compound	method	remark	effective work function [eV]
a-HfSiO4/crystalline VW interface	ML-r²SCAN	a learned potential made the glass; this method failed a lab check	4.3
a-Al2O3/crystalline RuV interface	ML-r²SCAN	a learned potential made the glass; this method failed a lab check	4.4